Within ML-r²SCAN with HSE06 band edges, a vacant S site (Va_S) in MgZnTeS [#156] (at the defect's most favorable μ limit) (remark: further charges may be stable) is found to have a formation energy with Fermi level in mid gap of 1.91 eV.
Within ML-r²SCAN, the (010) surface of SrMg4Ga2 [Cmmm] is found to have a work function of 3.01 eV.
Rb2LiAg3F12 [#148] was studied in ML-HSE, where its predicted band gap equals 3.65 eV.
Al25.5La13.55Zr0.8O60.16 glass was studied in ML-r²SCAN+rVV10 (remark: a learned potential made the glass), where its Young's modulus equals 104 GPa.
The (10-110) surface of Mg3PoTeS [R-3m] was studied in ML-r²SCAN+rVV10, where its surface energy equals 0.44 J/m².
SrSn2O5 [#119] was studied in ML-r²SCAN, where its energy of formation equals -2.14 eV per atom.
Zr2PdGa [P4/mmm] was studied in ML-r²SCAN, where its energy of formation equals -0.59 eV per atom.
Within ML-r²SCAN+rVV10, CoRhTe4 [#10] is found to have a plasma frequency of 4.19 eV.
Within ML-r²SCAN with HSE06's shift, amorphous Nb59N21W17Si3 oxide (remark: a learned potential made the glass; this method failed a lab check) is found to have a predicted Tauc gap of 3.93 eV.
wolframite-type MgWO4(010) with a Ga(010) overlayer was studied in ML-r²SCAN+rVV10 (remark: this method failed a lab check), where its work of separation equals 0.47 J/m².
Within ML-r²SCAN with hybrid band edges, amorphous Si0.8Ni0.2O1.8 on 4H-SiC (remark: a learned potential made the glass; this method failed a lab check) is found to have an electron barrier of 2.47 eV.
SrPa2O6 [#162] was studied in ML-HSE, where its energy of formation equals -3.55 eV per atom.